Surrogate-model predictions

| Crystal | Symmetry | Case | Theory | Remark | Result |
|---|---|---|---|---|---|
| hexagonal BN | - | complex of C on the B site and Na replacing a B atom | surrogate HSE06 | shallow levels aren't counted | 0/-1 thermodynamic level (from VBM) 1.92 eV |
| diamond-cubic Ge | Fd-3m | substitutional B on the Ge site in the first coordination shell of a single Re atom replacing Ge | ML-predicted HSE06 | shallow levels aren't counted | E(+2/+1) − E_VBM 0.31 eV |
| crystalline InGaZnO4, with Ga and Zn ordered in rows | - | Si-on-In substitution adjacent to Li substituting for In | estimated HSE06 | shallow levels aren't counted | ε(0/-1) referenced to the valence band edge 0.95 eV |
| hexagonal La2O3 | - | Cl_i-Li_i pair | ML-predicted HSE06 | shallow levels aren't counted | +1/0 thermodynamic level (from VBM) 2.48 eV |